Neural-network predictions for possibly hypothetical materials

ML-r2SCAN+rVV10 with HSE06 band edges run on BeCdSiP4 (Pc, #7), vacancy on the silicon sublattice (VSi), in the growth that favours it most (remark: further charges may be stable) finished: ΔEf(q = -1) with the Fermi energy at the VBM = 3.35 eV
ML-r2SCAN with HSE06 band edges run on LaB3O6 (C2/c), P on O's site, in the growth that favours it most (remark: further charges may be stable) finished: ΔEf(q = -1) with the Fermi energy at the VBM = 7.21 eV